Calculated results with some random noise added

β-Si3N4, Mg on Si's site next to Si on N's site; approximate HSE06; complex binding energy, Mg_Si(-2) + Si_N(+1) → Mg_Si–Si_N(-1) -0.14 eV